1. non-crystalline Si₅C₄₅H₅₀ (1.590 g/cc): ML-r²SCAN+rVV10 (remark: a learned potential made the glass) energy of formation 0.05 eV/atom
2. non-crystalline 63.4ZrO₂·22Y₂O₃·14.6BaO: ML-r²SCAN+rVV10 (remark: a learned potential made the glass) energy of formation -3.70 eV/atom
3. non-crystalline 92HfO₂·8MgO: ML-r²SCAN+rVV10 (remark: a learned potential made the glass) energy of formation -3.69 eV/atom
4. non-crystalline Hf₁₀B₁₀N₈₀: ML-r²SCAN (remark: a learned potential made the glass) energy of formation -0.81 eV/atom
5. non-crystalline 62.8SiO₂·28.2Al₂O₃·9TiO₂: ML-r²SCAN+rVV10 (remark: a learned potential made the glass) energy of formation -3.06 eV/atom
6. non-crystalline 68.1In₂O₃·16.8MgO·15.1GeO₂: ML-r²SCAN+rVV10 (remark: a learned potential made the glass) energy of formation -1.87 eV/atom
7. non-crystalline 32.5Al₂O₃·30.1B₂O₃·22.8SiO₂·14.6GeO₂: ML-r²SCAN+rVV10 (remark: a learned potential made the glass) energy of formation -2.74 eV/atom
8. non-crystalline In₈Se₉₂: ML-r²SCAN+rVV10 (remark: a learned potential made the glass) energy of formation -0.02 eV/atom